Estimates for ideal, clean interfaces

* cubic HfC(100) deposited on trigonal GeO2(01-11): ML-r²SCAN+rVV10 (remark: this method failed a lab check: work of separation) work of interfacial separation 1.87 J m⁻²
* P63mc KSnAs(10-10) on F-43m InAs(110): ML-r²SCAN+rVV10 work of interfacial separation 0.66 J m⁻²
* tetragonal SnO2(100) deposited on trigonal Er2O2Se(0001): ML-r²SCAN+rVV10 work of interfacial separation 1.5 J m⁻²
* I-42m Cu2CdSiTe4(001) on Pnnm FeAs2(101): ML-r²SCAN+rVV10 work of interfacial separation 1.02 J m⁻²
* monoclinic BiVO4(010) deposited on orthorhombic Sr3As4(110): ML-r²SCAN+rVV10 work of interfacial separation 0.91 J m⁻²
* Sc(0001) on B-ended ReB2(0001) (rhenium diboride structure): ML-r²SCAN+rVV10 (remark: this method has passed no lab check, and failed one on pairs that react) work of separation (WoS) 5.13 J m⁻²
* cubic TiC(100) deposited on orthorhombic CaAg(010): ML-r²SCAN+rVV10 work of interfacial separation 1.61 J m⁻²
* cubic Co2MnGa(111) deposited on hexagonal Ru(0001): ML-r²SCAN+rVV10 work of interfacial separation 4.78 J m⁻²
* rutile-type RuO2(110) deposited on matlockite-type NdOCl(001): ML-r²SCAN+rVV10 (remark: this method failed a lab check: work of separation) work of interfacial separation 0.79 J m⁻²
* orthorhombic BaBr2(001) deposited on cubic Mg2Sn(111): ML-r²SCAN+rVV10 work of interfacial separation 0.67 J m⁻²
* cubic ScPt3(110) deposited on cubic CaO(100): ML-r²SCAN+rVV10 (remark: this method failed a lab check: work of separation) work of interfacial separation 1.2 J m⁻²
* Ca(111)/CaWO4(112) (scheelite type) interface: ML-r²SCAN+rVV10 (remark: this method failed a lab check: a work of adhesion's change between two substrates) work of separation (WoS) 1.21 J m⁻²